{"compound": "TiPtGe", "space_group": "F-43m", "system": "P on Ge's site", "method": "ML-r²SCAN with HSE06 band edges", "remark": "further charges may be stable", "(+/0) defect level above the top of the valence band [eV]": 1.6}
{"compound": "Pt2Ga3 on a CdZnTe2 (001) substrate", "method": "ML-r2SCAN meta-GGA", "interface energy E_int [J m⁻²]": 0.7}
{"compound": "Ca2InSbO6", "space_group": "P2_1/m, no. 11", "method": "ML-r2SCAN meta-GGA", "incompressibility [GPa]": 156}
{"compound": "Zn2Ge3Mo4", "space_group": "P4/mmm, no. 123", "method": "ML-PBEsol with spin–orbit coupling", "intrinsic resistivity at 300 K [μΩ-cm]": 46}
{"compound": "La5Y8Sc12Te30", "space_group": "C2, no. 5", "system": "Te(i) migration, path: the easiest", "method": "ML-r²SCAN on a learned potential's paths", "Em [eV]": 0.6}
{"compound": "Ti(0001) on Mg-ended KMgF3(001) (cubic perovskite structure)", "method": "ML-r²SCAN+rVV10 with HSE06 band edges", "n-type Schottky barrier [eV]": 3.1}
{"compound": "Ca2MgAu4Tb3", "space_group": "P-4m2, no. 115", "method": "ML-r2SCAN meta-GGA", "E_f [eV per atom]": -0.7}
{"compound": "Zn2Al2O5", "space_group": "P63/mmc", "system": "Cr on Zn's site", "method": "ML-DD-RSH-CAM", "remark": "further charges may be stable", "(+/0) defect level above the top of the valence band [eV]": 4.0}
{"compound": "NiNb3S6", "space_group": "P6_322, no. 182", "system": "Nb–Ni antisite pair, charge: 0", "method": "ML-r2SCAN meta-GGA", "energy required to interchange two atoms on nearby lattice sites [eV]": 2.3}
{"compound": "HfO2 (210) (polar orthorhombic hafnia structure) covered by Zn (0001)", "method": "ML-r²SCAN+rVV10 with HSE06 band edges", "n-type Schottky barrier [eV]": 2.3}
{"compound": "Sc3CuSn3", "space_group": "C2/m", "method": "ML-r2SCAN meta-GGA", "plasma frequency [eV]": 2.2}
{"compound": "CdSi5As2", "space_group": "P-4m2, no. 115", "method": "ML-r²SCAN+rVV10", "E_f [eV per atom]": 0.0}